| Compound | Space group | Theory | Electron density of states mass [m_e] |
|---|---|---|---|
| Ta(BO3)(TeO3) | P31c | ML-r²SCAN+rVV10 | 2.59 |
| SrCuNb2O8 | P-1 | ML-r2SCAN | 8.9 |